Estimates, from a fitted model

Columns: ML-estimated volume per atom [Å³/atom]; ML-estimated Hill shear modulus [GPa]; ML-estimated Young's modulus [GPa]
AgSe 22.7, 11.2, 29.9
Ba3Na4Sb4 33.7, 18.4, 44.2
TiLuLiO4 11.32, 64, 164
Te0.98Au0.02 33.5, 15.1, 39.7
Ca3Mg2V4H10O20 10.46, 34.0, 87
As4Se5Sm 25.0, 18.9, 46.9
CoNa2P2H6O8 10.22, 21.7, 53
Ni3Zn 11.46, 67, 182
Ni2Eu 16.00, 38.5, 99
ScMn3Se3 19.07, 30.9, 79
Ca0.63Eu0.37ZrO3 [#62] 13.16, 84, 209
Pd4NiBa 18.21, 44.7, 122
Sn3Si4Pt9 16.40, 55, 154
In2Rb2B2S7 25.8, 10.3, 26.7
K2LiGaF6 12.69, 29.9, 72
Li7N4Cl 10.79, 36.0, 87